ML-HSE predicts that RbIrCl6 [R-3m] has a predicted band gap of 0.68 eV. an ML model of an optimally tuned hybrid with spin-orbit coupling gives Sr2Cu2NpS5 [C2/m] a predicted band gap of 1.75 eV. ML-HSE predicts that Be3Sc2N4 [Ccce] has a predicted band gap of 1.82 eV. ML-HSE predicts that langbeinite-type K2Mg2Be3F12 has a predicted band gap of 9.78 eV. ML-HSE gives AgPd4O8 [Cm] a predicted band gap of 0.47 eV. ML-HSE predicts that PbNbF6 [C2/m] has a predicted band gap of 2.30 eV. ML-HSE predicts that La7Hf3Te8Se5 [R3m] has a predicted band gap of 0.00 eV. ML-HSE gives yttrium borate [Pnma] a predicted band gap of 6.77 eV. ML-HSE gives Th5ZnAs4 [R3m] a predicted band gap of 0.00 eV. ML-HSE predicts that K7EuAmW2O14 [Imm2] has a predicted band gap of 2.19 eV. ML-HSE predicts that Ge10H13Cl3S2Te [P-1] has a predicted band gap of 2.77 eV. ML-HSE predicts that K2Se3 [Aea2] has a predicted band gap of 1.52 eV. ML-HSE predicts that Ca2MnHgCl8 [P2/m] has a predicted band gap of 3.40 eV. ML-HSE gives Mn3Pt [Cmmm] a predicted band gap of 0.00 eV. ML-HSE gives Li6GeTe2 [I4mm] a predicted band gap of 1.06 eV. ML-HSE predicts that Ra3SiO5 [I4/mcm] has a predicted band gap of 4.50 eV. ML-HSE gives MgS2 [P-421m] a predicted band gap of 3.07 eV. ML-DD-r2SCANH with spin-orbit coupling predicts that CsLiSe2O7 [P2] has a predicted band gap of 8.28 eV. ML-HSE gives Mn3SiSe5 [P21/c] a predicted band gap of 2.20 eV. ML-HSE predicts that Cd4W6O13Cl6 [P-1] has a predicted band gap of 1.86 eV. ML-HSE gives Bi2Sb [P-3m1] a predicted band gap of 0.00 eV. ML-HSE gives Ca5SnCl12 [P-3m1] a predicted band gap of 4.60 eV. ML-HSE gives SrRhAgF6 [P-31c] a predicted band gap of 4.20 eV. ML-HSE gives (CH4)2Ni(H2P2O7)2·2H2O [P-1] a predicted band gap of 6.28 eV. ML-HSE gives CsMn6I11 [P6322] a predicted band gap of 3.28 eV. ML-HSE gives C12H12ZnN10O6 [P-1] a predicted band gap of 4.39 eV. ML-HSE gives Ba3MgIr2O9 [P63/mmc] a predicted band gap of 0.66 eV. ML-HSE predicts that CdS2 [Pa-3] has a predicted band gap of 2.20 eV. ML-HSE gives C9H9CrNO7 [Cc] a predicted band gap of 3.83 eV. ML-HSE gives BaB5O7N [P21] a predicted band gap of 7.51 eV. ML-HSE gives Au3La11 [Cm] a predicted band gap of 0.00 eV. ML-HSE predicts that WOI2 [C2/m] has a predicted band gap of 0.30 eV.